Predictions of a model fitted to DFT for known or invented materials:

According to ML-r²SCAN with HSE06 band edges, Ge (111) contacted by Ti₅Sn₃ (remark: this method failed a lab check) has a ΦBn of 0.57 eV.
According to ML-r²SCAN with HSE06 band edges, H-terminated diamond (001) contacted by Ti₄P₃ (remark: this method failed a lab check) has a ΦBn of 4.91 eV.
According to ML-r²SCAN with HSE06 band edges, YAg on Si(111), with segregated Mo (remark: this method failed a lab check) has a ΦBn of 0.32 eV.
According to ML-r²SCAN with HSE06 band edges, InGaP₂ (001) contacted by ErGa₂ (remark: this method failed a lab check; 4f levels left out) has a ΦBn of 0.64 eV.
At the ML-r²SCAN with HSE06 band edges level, Ho on 3C-SiC(001) (remark: this method failed a lab check; 4f levels left out) shows a ΦBn of 0.42 eV.
At the ML-r²SCAN with HSE06 band edges level, Ge (111) contacted by PtGe (remark: this method failed a lab check) shows a ΦBn of 0.72 eV.
According to ML-r²SCAN with HSE06 band edges, ScNi on ZnS(110) (remark: this method failed a lab check) has a ΦBn of 0.91 eV.
At the ML-r²SCAN with HSE06 band edges level, ZnTe (110) contacted by Hf₃Rh₅ (remark: this method failed a lab check) shows a ΦBn of 0.95 eV.